{"formula": "monoclinic SrMg3SnN4", "sg": "Cm, no. 8", "xc": "ML-HSE06", "optical birefringence": 0.079}
{"formula": "rhombohedral CaCoScTaO6", "sg": "R3, no. 146", "xc": "ML-HSE06, on the structure from r2SCAN+U, of the electrons alone, at long wavelengths", "optical birefringence": 0.038}
{"formula": "triclinic Cs2K4Al3Ag3F18", "sg": "P-1, no. 2", "xc": "ML-HSE06", "optical birefringence": 0.008}
{"formula": "orthorhombic Ho2SiO4S", "sg": "Pbcm, no. 57", "xc": "ML-r²SCAN", "optical birefringence": 0.034}